{"compound": "TlHgTaS₄ (001)", "space_group": "I4̄", "method": "ML-r²SCAN+rVV10", "surface energy [J/m²]": 0.21}
{"compound": "SiAgGe₃Te₄Pt₃ (211)", "space_group": "Aea2", "method": "ML-DFT (r2SCAN)", "surface energy [J/m²]": 0.56}
{"compound": "C8H6CrO4", "space_group": "P-1", "system": "(101) surface", "method": "ML-DFT (r2SCAN)", "surface energy [J/m²]": 0.07}
{"compound": "La₂AsI₂ (0001)", "space_group": "R3̄m", "method": "ML-DFT (r2SCAN)", "surface energy [J/m²]": 0.03}